# Predictions of a model fitted to DFT for known or invented materials

Crystal	Space group	Method	Remark	Result
Hg0.5Zn0.5S0.0625Se0.9375/InAs1−xPx (x = 0.8125) heterostructure on a (001) InP substrate	-	ML-HSE06 + spin-orbit coupling	this method failed a lab check	hole barrier from the first layer into the second -0.1 eV
P-4m2 AlInP2(100) [zincblende (110)] on Fm-3m KI(100)	-	ML-r2SCAN+rVV10 with HSE06 band edges	-	valence offset (film less substrate) 1.2 eV
V7Mg9O16	C2/m	ML-r2SCAN+U	-	estimated band gap 2.3 eV
Ti3Ga/AlSb (110) Schottky junction	-	ML-r2SCAN with HSE06 band edges	this method failed a lab check	electron barrier 0.8 eV